Rough figures, taken from calculations and perturbed at random

We ran approximate HSE06 on a nearest-neighbor pair of N substituting for O and Al at a La site in hexagonal La2O3 and found that its binding energy of the complex formed via Al_La(0) + N_O(-1) → Al_La–N_O(-1) is -0.02 eV.

We ran approximate HSE06 on a complex of an Al_Hf substitution and substitutional Ti on the Hf sublattice in monoclinic HfO2 [P21/c] and found that its binding energy of the complex formed via Al_Hf(-1) + Ti_Hf(-1) → Al_Hf–Ti_Hf(-2) is -0.27 eV.